Learned estimates of DFT results for materials that may not exist

## AgScP$_{2}$Se$_{6}$ (P$\bar{3}$1c, trigonal)
ML-r²SCAN results
predicted E$_{gap}$: 1.9 eV

## ordered Cd$_{0.75}$Zn$_{0.25}$S (I$\bar{4}$2m, tetragonal), interstitial Zn diffusion, ion charge: 2, path: the easiest
ML-HSE06 on a learned potential's paths results
barrier height for migration: 0.9 eV

## (111) La$_{6}$Ni$_{4}$HgSe$_{5}$ surface (P4/nmm, tetragonal)
ML-r2SCAN+rVV10 results
electron work function: 3.0 eV

## film of crystalline MoNiC$_{2}$ on amorphous alumina
ML-r²SCAN results
remark: a learned potential made the glass
W$_{sep}$ (unrelaxed): 1.1 J/m^2

## Ba4SiAs4 (P-43n)
ML-r2SCAN+rVV10 results
m$_{h}$*: 1.5 m_e

## GdNpPt$_{6}$O$_{16}$ (P3m1, trigonal)
ML-r²SCAN results
E$_{form}$: -1.3 eV atom⁻¹

## NaBaAs (P$\bar{6}$m2, hexagonal), substitutional Mg impurity at the Na site (MgNa)
ML-r2SCAN+rVV10 with HSE06 band edges results
remark: further charges may be stable
(+1/0) defect level above the top of the valence band: 1.1 eV

## PdOS (P212121)
ML-QSGW results
predicted E$_{gap}$: 1.7 eV

## AuMgInS$_{3}$ (C222, orthorhombic)
ML-r²SCAN results
predicted E$_{gap}$: 1.4 eV

## In$_{0.4375}$Ga$_{0.5625}$As$_{0.625}$P$_{0.375}$/In$_{0.125}$Ga$_{0.875}$As$_{0.625}$P$_{0.375}$ interface on GaAs(001)
ML-HSE06 with spin–orbit coupling results
remark: this method failed a lab check
CBO (second layer relative to the first layer): 0.2 eV

## KCu$_{2}$F$_{7}$ (C2/c, monoclinic)
ML-r²SCAN results
electron effective mass m*: 3 m_e

## amorphous Ge29Si12Te49Se10
ML-r2SCAN+D3 results
remark: a learned potential made the glass
formation energy E$_{f}$: 0.0 eV atom⁻¹

## monoclinic Ir$_{4}$Si$_{5}$ (100)/tin selenide (100) [Pnma] stack, fit 2
ML-r2SCAN+rVV10 with HSE06 band edges results
remark: this method failed a lab check
barrier height Φ$_{Bn}$: 0.3 eV

## Hf$_{2}$Ni/β-Ga$_{2}$O$_{3}$ (001) Schottky contact
ML-r²SCAN results
interfacial energy σ: -3.8 J/m^2

## film of crystalline NiNb on amorphous hafnium silicate
ML-r²SCAN results
remark: a learned potential made the glass; this method failed a lab check
gate electrode EWF: 4.2 eV

## MgZrO$_{3}$ (R3c, rhombohedral), interstitial H ($\mathrm{H_{i}}$)
an ML model of the study of a defect (r2SCAN, against HSE06's band edges) results
remark: further charges may be stable
formation energy of the defect with the Fermi level at mid-gap, under growth conditions that favour it: 0.9 eV